ML estimates for possibly hypothetical materials.

Q: What does ML-r2SCAN meta-GGA give for LiReO4 [P42/nmc]?
A: The hole effective mass is 6.9 m_0.

Q: What does ML-HSE06 hybrid DFT give for GdTiAl [P4mm]?
A: The predicted bandgap is 0.00 eV.